Surrogate-model predictions

When Nb₄N₅ (001) deposited on Cr (100) is calculated with ML-estimated r2SCAN+rVV10, the work of separation is 2.53 J/m^2.
We ran ML-estimated r2SCAN+rVV10 on P-62m TaN(10-10) on Fm-3m PrN(100) (remark: this method failed a lab check: work of separation) and found that its work of separation is 2.47 J/m^2.
When Y₂BiO₂ (101) deposited on W₂B (211) is calculated with ML-estimated r2SCAN+rVV10, the work of separation is 1.85 J/m^2.
We ran ML-estimated r2SCAN+rVV10 on TmAu (110) deposited on PdHg (101) and found that its work of separation is 2.46 J/m^2.